ML-r²SCAN predicts that Fe7Co7Ir2 [#59] has a predicted Eg of 0.0 eV.
ML-r²SCAN gives Ca2PdPtSn4 [#38] a predicted Eg of 0.0 eV.
ML-r²SCAN gives Ta4In4AgSe6 [#156] a predicted Eg of 0.0 eV.
ML-r2SCAN+U+rVV10 gives SrSn2O5 [#8] a predicted Eg of 2.2 eV.
ML-r2SCAN+rVV10 gives Mg3In4 [I4/mmm] a predicted Eg of 0.0 eV.
ML-r²SCAN gives TiTa6Rh [#38] a predicted Eg of 0.0 eV.
ML-r²SCAN predicts that SrMgSnO4 [#26] has a predicted Eg of 3.3 eV.
ML-r²SCAN gives Ta6MnGe [#11] a predicted Eg of 0.0 eV.
ML-r2SCAN+rVV10 predicts that Zr3Ge [#215] has a predicted Eg of 0.0 eV.
ML-r²SCAN gives SrCr5Si3 [P4mm] a predicted Eg of 0.0 eV.
ML-r2SCAN+rVV10 predicts that TiSb2O6(OH)2 [#12] has a predicted Eg of 2.5 eV.
ML-r2SCAN+rVV10 predicts that Fr10Tl2Br9Cl3 [#78] has a predicted Eg of 4.0 eV.
ML-r2SCAN+rVV10 gives Rb2NaBiSe4 [I-42m] a predicted Eg of 1.2 eV.
ML-r²SCAN predicts that TiPdZn6 [#38] has a predicted Eg of 0.0 eV.
ML-r²SCAN gives Ba4CrGeS8 [#26] a predicted Eg of 1.0 eV.
ML-r²SCAN predicts that La2AgAsO2 [P3m1] has a predicted Eg of 0.5 eV.
ML-r²SCAN gives Y10InGaNi4 [#131] a predicted Eg of 0.0 eV.
ML-r²SCAN predicts that Tb2B2C3 [#65] (remark: 4f levels left out) has a predicted Eg of 0.0 eV.
ML-r²SCAN predicts that Ba2PaBi3 [#12] has a predicted Eg of 0.8 eV.
ML-r²SCAN gives Rb2Mn3 [#71] a predicted Eg of 0.0 eV.
ML-r²SCAN gives CaPt2B2C [#139] a predicted Eg of 0.0 eV.
ML-r²SCAN predicts that Mn11Si8 [#62] has a predicted Eg of 0.0 eV.
ML-r²SCAN gives Pb7Bi4Se13 [#12] a predicted Eg of 0.7 eV.
ML-r²SCAN gives La8MgGaSb2 [#15] a predicted Eg of 0.0 eV.
ML-r²SCAN predicts that ZnP2N4 [#122] has a predicted Eg of 4.0 eV.
ML-r²SCAN predicts that Zr4MnIn2N5 [#18] has a predicted Eg of 0.0 eV.
ML-r2SCAN+rVV10 predicts that Th2AlGaO6F2 [Amm2] has a predicted Eg of 4.4 eV.
ML-r²SCAN gives LaCe24Sc7S16 [P321] a predicted Eg of 0.0 eV.
ML-r²SCAN predicts that Ti15Ga6Fe10Au9 [#160] has a predicted Eg of 0.0 eV.
ML-r²SCAN gives Ca3Cu2Au4 [#12] a predicted Eg of 0.0 eV.
ML-r²SCAN gives Pd4AgP [#15] a predicted Eg of 0.0 eV.
ML-r²SCAN gives BaMg2WN4 [P3121] a predicted Eg of 3.0 eV.